Machine-learning estimates, not calculations

We ran surrogate r2SCAN+rVV10 on Pm-3n V3Sn(111) on Fm-3m Pd(111) and found that its work of separation is 4.57 J/m².
We ran surrogate r2SCAN+rVV10 on trigonal Ti2O (0001) with a hexagonal MoN (11-20) overlayer and found that its work of separation is 5.92 J/m².
We ran surrogate r2SCAN+rVV10 on fcc Al (110) with a tetragonal Mo5Si3 (110) overlayer and found that its work of separation is 3.25 J/m².
We ran surrogate r2SCAN+rVV10 on hexagonal Cd (10-11) with a hexagonal C (0001) overlayer and found that its work of separation is 0.3 J/m².
When skutterudite IrSb3 (110) with a cubic V3Ge (110) overlayer is calculated with surrogate r2SCAN+rVV10 (remark: this method failed a lab check: work of separation), the work of separation is 4.14 J/m².
We ran surrogate r2SCAN+rVV10 on cubic LaS (100) with a Pu2C3-type Y2C3 (100) overlayer and found that its work of separation is 1.28 J/m².
When cubic ScAl3 (100) with a cubic YZn (100) overlayer is calculated with surrogate r2SCAN+rVV10, the work of separation is 2.6 J/m².
We ran surrogate r2SCAN+rVV10 on TiN (001) bonded to Y-terminated YB2 (0001) (remark: this method has passed no lab check, and failed one on pairs that react) and found that its work of separation is 1.74 J/m².